# Properties predicted by machine learning for real and hypothetical materials

According to ML-r2SCAN meta-GGA, a-Al0.57Si0.26Sr0.17O1.55 (remark: a learned potential made the glass) has a formation energy per atom of -3.14 eV per atom.